Machine-learning estimates for materials that may not exist

crystal; symmetry; functional; plasma energy [eV]
Sn2Cu4In3Ti11Zr3; P4/mmm, No. 123; ML-r²SCAN; 2.03
Mo11Ta5; P4/mmm, No. 123; ML-r²SCAN; 6.72
Bi2Ir2CuMgY3; Amm2, No. 38; ML-r²SCAN; 2.87
LaMg11HgPd2Pt2; C2/m; ML-r²SCAN; 4.20